Machine-learning estimates for materials that may not exist (not first-principles results).

Q: What does ML-r2SCAN+rVV10 give for triclinic C14H6CrO6S(01-2) in P-1?
A: The ionization energy is 5.61 eV.

Q: What does ML-r2SCAN meta-GGA give for the (01-12) surface of rhombohedral LuInF6 (lutetium indium fluoride) in R-3?
A: The ionization energy is 9.54 eV.